Estimates for ideal, clean interfaces

crystal, method, remark, work per unit area to separate the interface into two free surfaces [J/m2]
PdGe (011)/Th (100) interface, ML-r2SCAN+rVV10, -, 3.09
Ir (100)/CaO2 (001) interface, ML-r2SCAN+rVV10, this method failed a lab check: work of separation, 3.36